Values estimated by a neural network for known or invented materials.

We ran ML-r2SCAN+rVV10 on hexagonal WC(10-10) on top of zinc-blende ZnTe(100) (remark: this method failed a lab check) and found that its work of separation is 1.2 J/m².
We ran ML-r2SCAN+rVV10 on tetragonal AcOBr(001) on top of rhombohedral AlF3(10-14) (remark: this method failed a lab check) and found that its work of separation is 0.5 J/m².
We ran ML-r2SCAN+rVV10 on orthorhombic BaSiN2(010) on top of spinel Mg2GeO4(110) (remark: this method failed a lab check) and found that its work of separation is 1.1 J/m².
We ran ML-r2SCAN+rVV10 on P6/mmm VB2(10-11) on Fm-3m ScSb(100) (remark: this method failed a lab check) and found that its work of separation is 1.6 J/m².